{"formula": "orthorhombic BiTaO4", "case": "W_Ta", "xc": "ML-r2SCAN with HSE06 band edges", "remark": "further charges may be stable", "(0/1+) defect level above the top of the valence band [eV]": 3.54}
{"formula": "AgCd2InS4", "sg": "I-42m", "case": "Cd on Ag's site", "xc": "ML-r2SCAN with HSE06 band edges", "remark": "further charges may be stable", "(0/1+) defect level above the top of the valence band [eV]": 1.72}
{"formula": "Nowotny–Juza LiZnP", "case": "P_i", "xc": "ML-HSE", "remark": "further charges may be stable", "(0/1+) defect level above the top of the valence band [eV]": 0.69}
{"formula": "MgSiAs2", "sg": "I-42d", "case": "V_As", "xc": "ML-r2SCAN with HSE06 band edges", "remark": "further charges may be stable", "(0/1+) defect level above the top of the valence band [eV]": 0.63}
{"formula": "MgCd3Se4", "sg": "P-43m", "case": "Se_Cd", "xc": "ML-r2SCAN+rVV10 with HSE06 band edges", "remark": "further charges may be stable", "(0/1+) defect level above the top of the valence band [eV]": 0.63}
{"formula": "CuHg2GaS4", "sg": "I-4", "case": "H_i", "xc": "ML-r2SCAN with HSE06 band edges", "remark": "further charges may be stable", "(0/1+) defect level above the top of the valence band [eV]": 0.95}
{"formula": "BaMg2Si2Te7", "sg": "R3", "case": "Te vacancy", "xc": "ML-r2SCAN with HSE06 band edges", "remark": "further charges may be stable", "(0/1+) defect level above the top of the valence band [eV]": 0.58}
{"formula": "BaAgP", "sg": "P2_13", "case": "Ba_i", "xc": "ML-DD-RSH-CAM", "remark": "further charges may be stable", "(0/1+) defect level above the top of the valence band [eV]": 1.16}
{"formula": "CuGaSe2", "sg": "I-42d", "case": "Se_Cu", "xc": "ML-r2SCAN+rVV10 with HSE06 band edges", "remark": "further charges may be stable", "(0/1+) defect level above the top of the valence band [eV]": 0.60}
{"formula": "CsLi2Al5BiP5", "sg": "Pmmn", "case": "Li_P", "xc": "ML-HSE", "remark": "further charges may be stable", "(0/1+) defect level above the top of the valence band [eV]": 0.63}
{"formula": "RuSeO", "sg": "P6_3mc", "case": "H_i", "xc": "ML-DD-RSH-CAM", "remark": "further charges may be stable", "(0/1+) defect level above the top of the valence band [eV]": 1.23}
{"formula": "RbZnIn2P3", "sg": "P-1", "case": "P vacancy", "xc": "ML-HSE", "remark": "further charges may be stable", "(0/1+) defect level above the top of the valence band [eV]": 0.91}